Calculated results with some random noise added

approximate HSE06 hybrid DFT predicts that Te migration by the vacancy mechanism in GaAs (F-43m) (zinc-blende, on As's site, paired with a vacancy of As, charge -2) has a migration barrier for 3D diffusion of 3.22 eV. approximate r2SCAN meta-GGA predicts that palladium hopping between interstitial positions in zinc-blende ZnS (q = 0) has a migration barrier for 3D diffusion of 0.35 eV. approximate r2SCAN meta-GGA gives tantalum hopping between interstitial positions in hexagonal La₂O₃ (q = +2, unpaired electrons: 3) a migration energy for two-dimensional diffusion in the (0 0 1) plane of 2.13 eV.